A fitted model's guesses for possibly hypothetical materials (not first-principles results)

Ag16PbMg7Ge8Se32 [P-4], (101) surface by ML-r2SCAN meta-GGA → surface energy per unit area 0.35 J/m²
sodium hexafluorohafnate (11-22) surface [P-31m] by ML-r2SCAN meta-GGA → surface energy per unit area 0.40 J/m²